ML estimates (not first-principles results):

crystal	symmetry	functional	low-frequency dielectric constant
Zn2SiO4	Pnma	ML-r2SCAN+U and HSE06	6.00
BaSi7P10	P1	ML-r2SCAN and PBEsol+U	15.4
Th2AlVC2O12	P21/c	ML-r2SCAN meta-GGA	13.2
K2TiW3O12	R-3m	ML-r2SCAN0	53.8
Fr2O2	P-62m	ML-r2SCAN and r2SCAN+rVV10	8.3
PbLa2Ti4F12	Amm2	ML-HSE06 hybrid DFT	11.8
GdCuOTe	P4/nmm	ML-r2SCAN meta-GGA	19.7
TlBe2ICl2	P21/m	ML-r2SCAN and r2SCAN+rVV10	9.4
WN2	P-6m2	ML-r2SCAN meta-GGA	15.1
Na2LiNi3O6	P-1	ML-r2SCAN+U+rVV10 and HSE06	11.0
BiIrO3	R3	ML-r2SCAN+U and HSE06	27.6
Sr2TiO4	P42/ncm	ML-PBE0	49.5
MgV2S4	Pnnm	ML-r2SCAN meta-GGA	16.0
K9MnRe2H18	Immm	ML-r2SCAN meta-GGA	8.0
ZrTa2O7	R-3c	ML-r2SCAN meta-GGA	30.1
Ca2BiTaO6	P21	ML-r2SCAN, with HSE06's ε∞	26.6
GeSi7O16	P3121	ML-HSE06 hybrid DFT	4.65
ZnSO4·4H2O	P21/c	ML-r2SCAN meta-GGA	6.07
Li4Cr5InAu2S14	P-31m	ML-r2SCAN meta-GGA	14.1
Ca2HfSnO6	P21/c	ML-r2SCAN meta-GGA	20.1
Ga27As25N2	P1	ML-r2SCAN meta-GGA	15.0
Sr2NBr	R-3m	ML-r2SCAN and r2SCAN+rVV10	12.9
Ag2MgHfO4	P2/m	ML-r2SCAN meta-GGA	12.2
CuHfO3	P63mc	ML-r2SCAN+U, with HSE06's ε∞	17.3
Mg2ZnSrSe4	I-42m	ML-r2SCAN meta-GGA	10.3
Al4As3P	F-43m	ML-HSEsol	9.9
AgTmSiO4	R3c	ML-r2SCAN meta-GGA	10.6
CsLi(NH2)2	Pnma	ML-r2SCAN and r2SCAN+rVV10	8.6
Zr3Po3B2O15	Pnna	ML-r2SCANh	25.2
NaClO2·3H2O	P-1	ML-r2SCAN meta-GGA	4.60
Sr14Ca3Ge2Sb6P8	P21/c	ML-r2SCAN and r2SCAN+rVV10	16.9
BeMgSn2As4	I-4	ML-r2SCAN meta-GGA	13.2